{"formula": "H8 Pu3 Se2 Tb1", "sg": "P-1", "case": "temperature: 300", "xc": "ML-r2SCAN meta-GGA", "average LTC at 300 K excluding isotope scattering, from r2SCAN Boltzmann transport calculations [W m⁻¹ K⁻¹]": 4.3}
{"formula": "rhombohedral RbNdS2 (0001)/cubic AlAs (110)", "xc": "ML-r²SCAN+rVV10", "remark": "this method failed a lab check", "work of separation [J/m2]": 0.20}